Machine-learning estimates, not calculations

With surrogate r²SCAN+rVV10, we obtain for Fd-3m NdMg2(111) on Pm-3m LaB6(111) a work per unit area to separate the interface into two free surfaces of 2.26 J/m^2.

With surrogate r²SCAN+rVV10, we obtain for Li(110) on TiN(001) (rock salt structure) (remark: this method has passed no lab check, and failed one on pairs that react) a reversible work per unit area to separate the interface into two free surfaces of 1.48 J/m^2.

Calculations on IrO2(100) (P42/mnm) with an YB12(110) (Fm-3m) overlayer with surrogate r²SCAN+rVV10 yield a work per unit area to separate the interface into two free surfaces of 4.32 J/m^2.

Calculations on Pm-3m Ni3Ge(100) on P4/nmm LaOF(001) with surrogate r²SCAN+rVV10 (remark: this method failed a lab check: work of separation) yield a work per unit area to separate the interface into two free surfaces of 1.11 J/m^2.

Calculations on ZrO2(111) (Fm-3m) with a SrPd5(0001) (P6/mmm) overlayer with surrogate r²SCAN+rVV10 (remark: this method failed a lab check: work of separation) yield a work per unit area to separate the interface into two free surfaces of 1.29 J/m^2.

With surrogate r²SCAN+rVV10, we obtain for BaZnF4(010) (Cmc21) with a Ni3Se2(10-11) (R32) overlayer (remark: this method failed a lab check: work of separation) a work per unit area to separate the interface into two free surfaces of 0.4 J/m^2.

Calculations on TiSe(10-10) (P63/mmc) with a TaMoN(001) (P4/nmm) overlayer with surrogate r²SCAN+rVV10 yield a work per unit area to separate the interface into two free surfaces of 0.96 J/m^2.

Calculations on NbB(010) (Cmcm) with an In(110) (I4/mmm) overlayer with surrogate r²SCAN+rVV10 yield a work per unit area to separate the interface into two free surfaces of 3.47 J/m^2.

With surrogate r²SCAN+rVV10, we obtain for SnF3(100) (Fm-3m) with a Co2AlSi2(01-11) (P-3m1) overlayer (remark: this method failed a lab check: work of separation) a work per unit area to separate the interface into two free surfaces of 0.59 J/m^2.

Calculations on Ni(110) (Fm-3m) with a NiS(11-20) (R3m) overlayer with surrogate r²SCAN+rVV10 yield a work per unit area to separate the interface into two free surfaces of 3.03 J/m^2.

With surrogate r²SCAN+rVV10, we obtain for Ni3Sn4(100) (C2/m) with a Zr(10-10) (P63/mmc) overlayer a work per unit area to separate the interface into two free surfaces of 4.04 J/m^2.

With surrogate r²SCAN+rVV10, we obtain for NiFe2O4(100) (Imma) [spinel (110)] with a RbH(110) (Fm-3m) overlayer a work per unit area to separate the interface into two free surfaces of 1.1 J/m^2.

With surrogate r²SCAN+rVV10, we obtain for LaAlO3(0001) (R-3c) with a Cs2O(0001) (R-3m) overlayer a work per unit area to separate the interface into two free surfaces of 0.66 J/m^2.

With surrogate r²SCAN+rVV10, we obtain for Cmcm Nb2B3(010) on Im-3m Na(110) a work per unit area to separate the interface into two free surfaces of 1.32 J/m^2.

With surrogate r²SCAN+rVV10, we obtain for YSe(100) (Fm-3m) with a Zr2Si(101) (I4/mcm) overlayer a work per unit area to separate the interface into two free surfaces of 1.84 J/m^2.

Calculations on LaZn5(0001) (P6/mmm) with an YCo5(11-21) (P6/mmm) overlayer with surrogate r²SCAN+rVV10 yield a work per unit area to separate the interface into two free surfaces of 3.25 J/m^2.

With surrogate r²SCAN+rVV10, we obtain for Fm-3m ThGe(100) on P-3m1 CaO2H2(0001) (remark: this method failed a lab check: work of separation) a work per unit area to separate the interface into two free surfaces of 0.58 J/m^2.

Calculations on GaAs(110) (F-43m) with a SrPd2(110) (Fd-3m) overlayer with surrogate r²SCAN+rVV10 (remark: this method failed a lab check: work of separation) yield a work per unit area to separate the interface into two free surfaces of 1.72 J/m^2.

With surrogate r²SCAN+rVV10, we obtain for PtAs2(110) (Pa-3) with a NaScO2(0001) (R-3m) overlayer a work per unit area to separate the interface into two free surfaces of 0.57 J/m^2.

Calculations on Ti5Te4(100) (I4/m) with a Pd2B(101) (Pnnm) overlayer with surrogate r²SCAN+rVV10 yield a work per unit area to separate the interface into two free surfaces of 1.15 J/m^2.

With surrogate r²SCAN+rVV10, we obtain for Zn(0001) (P63/mmc) with a DyH2(111) (Fm-3m) overlayer a work per unit area to separate the interface into two free surfaces of 1.45 J/m^2.

Calculations on Mg(0001) on top of anti-CdI2-structured Ta2C(01−11) with surrogate r²SCAN+rVV10 (remark: this method has passed no lab check, and failed one on pairs that react) yield a reversible work per unit area to separate the interface into two free surfaces of 2.49 J/m^2.

With surrogate r²SCAN+rVV10, we obtain for Ba(110) on top of aluminium diboride-structured MgB2(10−11) (remark: this method has passed no lab check, and failed one on pairs that react) a reversible work per unit area to separate the interface into two free surfaces of 1.57 J/m^2.

Calculations on Pt3Si(10-1) (C2/m) with an Ir(110) (Fm-3m) overlayer with surrogate r²SCAN+rVV10 yield a work per unit area to separate the interface into two free surfaces of 4.41 J/m^2.

With surrogate r²SCAN+rVV10, we obtain for P4132 Ta3Al2C(110) on Pnma SrY2O4(001) (remark: this method failed a lab check: work of separation) a work per unit area to separate the interface into two free surfaces of 2.02 J/m^2.

With surrogate r²SCAN+rVV10, we obtain for RbO(011) (Immm) with a LaRh2(100) (Fd-3m) overlayer (remark: this method failed a lab check: work of separation) a work per unit area to separate the interface into two free surfaces of 0.76 J/m^2.

With surrogate r²SCAN+rVV10, we obtain for Pm-3m TiRu(100) on Fm-3m HoAs(100) a work per unit area to separate the interface into two free surfaces of 2.6 J/m^2.

Calculations on CuInSe2(101) (I-42d) with a Ti3InN(110) (Pm-3m) overlayer with surrogate r²SCAN+rVV10 (remark: this method failed a lab check: work of separation) yield a work per unit area to separate the interface into two free surfaces of 3.16 J/m^2.

Calculations on GaF3(01-12) (R-3c) with a CoSn(20-21) (P6/mmm) overlayer with surrogate r²SCAN+rVV10 (remark: this method failed a lab check: work of separation) yield a work per unit area to separate the interface into two free surfaces of 0.59 J/m^2.

Calculations on HfO2(10-1) (P21/c) with a NbB(010) (Cmcm) overlayer with surrogate r²SCAN+rVV10 (remark: this method failed a lab check: work of separation) yield a work per unit area to separate the interface into two free surfaces of 2.54 J/m^2.

Calculations on RuS2(100) (Pa-3) with a CoGe(001) (C2/m) overlayer with surrogate r²SCAN+rVV10 (remark: this method failed a lab check: work of separation) yield a work per unit area to separate the interface into two free surfaces of 2.2 J/m^2.

With surrogate r²SCAN+rVV10, we obtain for Fm-3m ThN(100) on C2/m NbAs2(10-1) a work per unit area to separate the interface into two free surfaces of 2.04 J/m^2.